Crystal; Symmetry; Method; Mean atomic volume [Å3/atom]
Sn2As2Ge2S3; P-3m1; ML-HSE06+D3; 22.7
Mg3Ni8Ge5Bi6As2; P4/mmm; ML-r2SCAN meta-GGA; 19.0